Every entry in this file is a machine-learned estimate of what the listed functional would return, not a calculated or measured result. Some random noise has been added.

The surrogate r2SCAN segregation energy (energy change on moving the dopant from inside the semiconductor to its most stable interface site) for an extra Fe atom between lattice sites at the interface of Si(001) with an overlayer of PdGa5 (remark: an idealized interface) is -2.0 eV.
This section concerns the N_Si substitutional defect where Pt2Si meets Si(110) (remark: an idealized interface), whose segregation energy in surrogate r2SCAN is -1.4 eV.
The surrogate r2SCAN data give the minimum segregation energy (interface minus semiconductor interior, at the most favourable site) for one Li atom in an interstitial position at the buried interface of ScRu-covered Si(111) (remark: an idealized interface) as about -0.58 eV.
Based on surrogate r2SCAN, the segregation energy for an interface between Nb6C5 and Si(111) containing a single Sn atom replacing Si (remark: an idealized interface) is estimated at -0.74 eV.
In the surrogate r2SCAN description of an interstitial C atom at the buried interface of YGa6 (relaxed from COD 1523759)-covered Si(111) (remark: an idealized interface), the bulk-to-interface segregation energy is about -2.4 eV.
Entry for Ga substituting for Si at the boundary between SiGe(001) and a film of Tl (hcp) (remark: an idealized interface): surrogate r2SCAN interfacial segregation energy (energy at the preferred interface site, taking the semiconductor interior as zero) = about -0.22 eV.
According to surrogate r2SCAN, the bulk-to-interface transfer energy (dopant energy at the best interface site minus that in the semiconductor) for an interface between Co (hcp) and Ge(110) containing the Cr_i defect (remark: an idealized interface) equals -3.6 eV.
Using surrogate r2SCAN, we find that the dopant segregation energy for Hf at an interstitial site at the plane of contact between Pt and Si(001) (remark: an idealized interface) is about -4.4 eV.
Density functional theory with surrogate r2SCAN puts the bulk-to-interface transfer energy (dopant energy at the best interface site minus that in the semiconductor) for a single Fe interstitial located at the SiGe(110)/Nb3Au2 boundary (remark: an idealized interface) at -2.9 eV.
Q: What is the surrogate r2SCAN segregation energy (dopant energy at the best interface site minus that inside the semiconductor) for Ti at an interstitial site at the junction of ScSb and Si(001) (remark: an idealized interface)? A: about -1.3 eV.
As for the vanadium interstitial at the interface of TiIr3 on Si(001) (remark: an idealized interface), the segregation energy (energy change on moving the dopant from inside the semiconductor to its most stable interface site) with surrogate r2SCAN comes out at -2.1 eV.
The segregation energy (energy change on moving the dopant from inside the semiconductor to its most stable interface site) for Ga occupying one Si site at the interface of Si(001) with an overlayer of Eu (remark: an idealized interface), according to surrogate r2SCAN, is -1.17 eV.
